Surrogate-model predictions

- tin dioxide (100) on a potassium peroxide (110) substrate: estimated r2SCAN+rVV10 W_sep 0.97 J m-2